Estimated by a model fitted to DFT

Within ML-estimated r²SCAN+rVV10, YSi2(001) (I4_1/amd) deposited on Cu2ZnGeTe4(001) (I-4) (remark: this method failed a lab check: work of separation) is found to have a work of interfacial separation of 1.05 J/m².
ThIr5(10-10) (P6/mmm) deposited on Cr2AlC(0001) (P6_3/mmc) was studied in ML-estimated r²SCAN+rVV10, where its work of interfacial separation equals 5.07 J/m².
TiIr3(100) (Pm-3m) deposited on NaBr(100) (Fm-3m) was studied in ML-estimated r²SCAN+rVV10 (remark: this method failed a lab check: work of separation), where its work of interfacial separation equals 0.48 J/m².
Within ML-estimated r²SCAN+rVV10, Co(0001) (P6_3/mmc) deposited on HfRu(100) (Pm-3m) is found to have a work of interfacial separation of 4.62 J/m².
Within ML-estimated r²SCAN+rVV10, P63/mmc V2AlC(0001) on Fm-3m Rb2O(111) (remark: this method failed a lab check: work of separation) is found to have a work of interfacial separation of 0.76 J/m².
CaTi2O4(010) (Cmcm) deposited on Zr3AlN(001) (Cmcm) was studied in ML-estimated r²SCAN+rVV10, where its work of interfacial separation equals 3.05 J/m².
Within ML-estimated r²SCAN+rVV10, TbZn(111) (Pm-3m) deposited on MoS2(0001) (R3m) (remark: this method failed a lab check: work of separation) is found to have a work of interfacial separation of 2.13 J/m².
Bi2O2S(021) (Pnnm) deposited on MoO3(100) (Pnma) was studied in ML-estimated r²SCAN+rVV10, where its work of interfacial separation equals 0.28 J/m².